Q: What does ML-r²SCAN give for Ta4Ca5S15 (P-3c1, no. 165)?
A: The high-frequency dielectric constant is 7.70.